Ta5Sb4 on Si(001), with segregated Al was studied in ML-r2SCAN, where its interface energy E_int equals 1.1 J/m2. Within ML-r²SCAN+rVV10, a-Zr-Ca-Sr-O (cation ratio Zr:Ca:Sr = 59:33:8) (remark: a learned potential made the glass) is found to have a volumetric mass density of 4.6 g/cm³. Within ML-r2SCAN, cubic AuIrNi₆ (space group No. 200) is found to have a plasma energy ħω_p of 4.5 eV. tetragonal Nb₈Si₃Ni₈O₂₅ (space group No. 115) was studied in ML-r²SCAN+U, where its rigidity modulus equals 87 GPa.